Estimates, from a fitted model

For each compound: ML-estimated forbidden gap [eV]; ML-estimated coefficient of thermal expansion [10⁻⁶/K]; ML-estimated characteristic Debye temperature [K]; ML-estimated formation enthalpy [eV/atom]
Sn₁.₈Hg₀.₂SI₂: 1.66, 24, 134, -0.46
TmV₂Bi₀.₉₆Sb₀.₀₄O₈: 2.61, 6.2, 355, -2.54
LiBrO₃: 5.66, 43, 322, -0.74
CsInTe₁.₂Se₀.₈: 2.18, 24, 122, -0.92
RbY₂CuS₄ (Cmcm, orthorhombic): 2.08, 15, 295, -1.91
Ga₀.₆₉In₀.₃₁P: 2.16, 5.4, 386, -0.47
Ba₃LaHf₂O₉: 5.16, 7.8, 405, -3.62
Zr₃Sb₄Ru₃: 0.23, 10, 310, -0.68
SrTi₀.₄₅Pt₀.₅₅O₃: 2.00, 10, 394, -2.55
RbFe₂SiAsSe₆: 1.39, 18, 181, -0.58
CsInSi0.5Ge0.5S4: 3.38, 17, 195, -1.01
ZnPt₂S₅: 1.38, 9, 269, -0.50
Na₁.₈₈Ag₀.₁₂ZnSn₂S₆: 2.70, 15, 215, -0.82
CsYCdTe₃ (Cmcm, orthorhombic): 1.83, 22, 143, -1.23
SrSnAg₂S₄: 1.59, 15, 196, -0.86
BaGa₁.₉₂Lu₀.₀₈GeSe₆: 2.31, 11, 210, -1.03